Rough figures, taken from calculations and perturbed at random

Calculations on an Y atom occupying a Hf site in monoclinic HfO2 (P21/c) with approximate HSE06 (remark: the host may rearrange around Y_Hf(+1)) yield a transition level above valence band (+1/0) of 0.07 eV. Calculations on a complex of germanium at an aluminum site and substitutional lanthanum on the aluminum sublattice in sapphire (Al2O3) with approximate HSE06 yield a binding energy (positive if they attract) (Ge_Al(+1) + La_Al(0) → Ge_Al–La_Al(+1)) of -0.25 eV. With approximate HSE06, we obtain for the first-neighbour pair formed by a single Ti atom replacing Si and the V_C defect in 4H-SiC a binding energy (positive if they attract) (Fermi level at the valence band's top) of 0.55 eV. Calculations on a complex of a Sn atom occupying a Si site and a N_i interstitial in silicon with approximate HSE06 yield a fixed-charge binding energy (q = 0) of -0.39 eV.